Machine-learning estimates, not calculations

| Compound | Method | Remark | Work of separation [J/m²] |
|---|---|---|---|
| Mo₂B(211) [I4/mcm] deposited on LaOCl(001) [P4/nmm] | ML-predicted r2SCAN+rVV10 | this method failed a lab check: work of separation | 0.8 |